Estimates, from a fitted model

For each compound: ML-estimated lattice constant a [nm]; ML-estimated Debye temperature [K]; ML-estimated energy of formation [eV/atom]
Tl$_2$NaCuF$_6$ (No. 225) = 0.776 231 -2.1
Cu$_{0.178}$Pt$_{0.712}$Ge$_{2.6}$P$_{2.5}$ (No. 216) = 0.791 376 -0.31
Sm$_7$F$_{12}$I$_2$ (No. 174) = 0.763 247 -3.6
BaNi2As1.76P0.24 (I4/mmm) = 0.4134 245 -0.74
CoNiCuPb (No. 216) = 0.5055 237 0.11
Hf$_2$InN (No. 166) = 0.3229 333 -1.1